Output of a DFT surrogate for possibly hypothetical materials (not first-principles results):

Q: What does ML-r²SCAN with HSE06 band edges give for K on Ba's site in BaS2 [Fm-3m] (remark: further charges may be stable)?
A: The E(-1/0) - E$_{VBM}$ is 0.62 eV.

Q: What does ML-DD-RSH-CAM give for $\mathrm{Li_{Sr}}$ in Sr$_{2}$ThSi$_{8}$O$_{20}$ [No. 97] (remark: further charges may be stable)?
A: The E(-1/0) - E$_{VBM}$ is 3.13 eV.

Q: What does ML-HSE06 give for $\mathrm{Ru_{Si}}$ in AgGeSiP$_{3}$ [No. 8] (remark: further charges may be stable)?
A: The E(-1/0) - E$_{VBM}$ is 0.09 eV.

Q: What does ML-DD-RSH-CAM give for $\mathrm{Ba_{Cs}}$ in Cs$_{6}$AsPS$_{6}$ [No. 85] (remark: further charges may be stable)?
A: The E(-1/0) - E$_{VBM}$ is 3.43 eV.